Estimates, from a fitted model

For each compound: ML-estimated band gap [eV]; ML-estimated bulk modulus [GPa]; ML-estimated formation enthalpy [eV/atom]; ML-estimated atomic volume [Å³ per atom]; ML-estimated Young's modulus [gigapascals]
GaP0.9Sb0.1 | 2.0, 83, -0.47, 21.0, 127
RbNiBi₃Br₁₂ | 2.1, 14.4, -0.85, 33.4, 18.7
Ca₂ZnO₂Br₂ [I4/mmm] | 4.3, 45.8, -2.53, 18.72, 68
La3In0.95Al0.05Ge0.5S7 | 2.6, 59, -1.86, 24.1, 71
Sr₃O₄ | 3.8, 89, -2.72, 16.31, 111
Ca₃In₂SbAs₃ | 0.77, 48.1, -0.87, 26.6, 67
La₀.₄Tb₀.₆HO₂ | 5.2, 98, -2.84, 11.89, 110
AuSBr | 1.9, 18.0, -0.11, 26.0, 20.7
Sc₂Fe₃Cu₂Se₂O₅ | 1.5, 104, -1.84, 13.18, 112
LaTaN₁.₆Cl₀.₄O | 2.2, 125, -2.33, 14.75, 180
Ta₂Zn₀.₁Ni₀.₉O₆ | 3.7, 216, -2.70, 11.26, 236
Na₂Cd(SnSe₃)₂ | 2.1, 20.6, -0.70, 29.2, 24.3
GeAl₄Se₇ | 2.9, 32.5, -0.95, 25.1, 48.1
Li₂CoWO₅ | 2.6, 120, -2.12, 10.11, 150
K2Y2Zr3O10 | 5.1, 128, -3.52, 14.16, 181
Cs₂Cd₃Se₄ | 2.7, 22.7, -1.00, 31.8, 29.3
Ga₀.₉₇Zn₀.₁Sb₀.₉Te₀.₀₃ | 0.74, 56, -0.21, 28.0, 77
Fe₀.₈Zn₀.₂WN₂ | 0.8, 246, -0.38, 10.45, 278
AsRbS₂ [P1] | 2.4, 14.2, -0.74, 29.3, 18.7
CuY₀.₅₆Co₀.₄₄O₂ | 2.2, 129, -1.96, 12.70, 111
Na2MnSn2S6 | 1.9, 29.4, -0.86, 24.2, 34.1
As₄Cl₃IO₄ | 3.1, 16.9, -1.01, 22.2, 27.2
Ca₀.₂Ba₀.₈Mg₂N₂ | 2.5, 85, -0.88, 15.70, 133
Be₀.₃Ba₀.₇Se | 3.0, 43.1, -1.89, 28.9, 58
Ag₁.₉₁Li₀.₀₉SnSe₃ | 0.9, 40.1, -0.30, 27.0, 30.8
CuC₀.₉₉S₀.₉₉N₀.₉₄Br₀.₀₆ | 3.8, 38.0, 0.15, 17.20, 39.9
KV₃Si₂P₆O₂₅ | 2.5, 41.7, -2.61, 12.57, 93
Sr₀.₉₅Ba₀.₀₅Zn₂Sb₂ | 0.18, 47.7, -0.57, 27.2, 45.6
CrBiSe₃ | 0.38, 45.4, -0.52, 23.4, 61
EuAs₄Se₆.₄O₀.₆ | 1.3, 32.1, -0.56, 25.2, 39.6
Ba₀.₆Sr₀.₄O | 4.6, 80, -2.93, 19.42, 111
Zr₂.₃Ti₀.₇N₄ | 1.4, 222, -1.73, 11.05, 341